## V4W5Se25 (space group I-4)
ML-r²SCAN+U results
remark: without LO-TO splitting
top optical phonon: 365 cm⁻¹

## Zn₂Au₂LaB (space group No. 123)
ML-r2SCAN results
energy of formation: -0.40 eV per atom

## LaMoBO6 (space group P21)
ML-r²SCAN+rVV10 results
bulk modulus: 84 GPa

## MAX-phase Zr₂InN(0001) contact to orthorhombic FeSe₂(101)
ML-r²SCAN+rVV10 with HSE06 band edges results
remark: this method failed a lab check
electron barrier: 1.00 eV

## V5GaC2 (space group P63/mmc)
ML-PBEsol results
resistivity at 300 K: 47 μΩ cm

## Zr4Ni (space group I4/m), (310) surface
ML-RPBE results
adsorption energy of H by RPBE: -0.96 eV

## bcc tantalum, dilute Y solute
ML-r2SCAN results
heat of solution from its element: 2.10 eV

## WFeYO₆ (space group No. 163)
ML-HSE06 results
estimated band gap: 3.61 eV

## amorphous Sn90In6W4 oxide
ML-r²SCAN+rVV10 results
remark: a learned potential made the glass
density: 6.60 g/cm³

## ScCuS₂ (space group No. 12)
ML-r2SCAN results
bulk modulus: 81 GPa

## Rh₂PrGe₂ (space group No. 139)
ML-r2SCAN results
plasma frequency: 4.11 eV

## Hg2Cd2ZnS5 (space group I-4m2)
ML-r²SCAN and r²SCAN+rVV10 results
static permittivity: 13.3

## Ra2Ca3TaAlO9 (space group C2221), at 300 K
ML-r2SCAN results
isotopically pure lattice thermal conductivity: 2.32 W/(m K)

## Zr₂N₂Se (space group No. 164), neutral vacant nitrogen site, N-rich limit
ML-r2SCAN results
defect formation energy: 2.98 eV

## Sn₂Ni₆In₄ZrLa₂ (space group No. 166)
ML-r2SCAN results
resistivity at 300 K: 38.6 μΩ cm

## InPbClF₂ (space group No. 1)
ML-HSE06 results
electronic permittivity: 4.18